Estimates for ideal, clean interfaces

P-3m1 CaMg2Sb2 (0001) covered by P63/mmc AuSn (10-11) by estimated r2SCAN+rVV10 (remark: this method failed a lab check: work of separation) => work of interfacial separation 1.23 J m⁻²
Ca(111) on CoSi(001) (FeSi structure) by estimated r2SCAN+rVV10 (remark: this method has passed no lab check, and failed one on pairs that react) => work of separation (WoS) 2.57 J m⁻²
I-42d silver aluminum telluride (110) covered by P213 iron monosilicide (110) by estimated r2SCAN+rVV10 => work of interfacial separation 1.71 J m⁻²
antimony (0001) on calcium zirconate (001) by estimated r2SCAN+rVV10 (remark: this method failed a lab check: a work of adhesion's change between two substrates) => work of separation (WoS) 0.36 J m⁻²
P4/nmm lanthanum copper oxyselenide (100) covered by P63/mcm Mn5Ge3 (10-10) by estimated r2SCAN+rVV10 (remark: this method failed a lab check: work of separation) => work of interfacial separation 1.13 J m⁻²
F-43m boron phosphide (110) covered by Fm-3m barium selenide (100) by estimated r2SCAN+rVV10 => work of interfacial separation 0.53 J m⁻²
F-43m gallium nitride (110) covered by P21/m zirconium triselenide (001) by estimated r2SCAN+rVV10 => work of interfacial separation 0.4 J m⁻²
P63/mmc Ti2AlC(0001) on P42/mnm MoO2(101) by estimated r2SCAN+rVV10 => work of interfacial separation 4.24 J m⁻²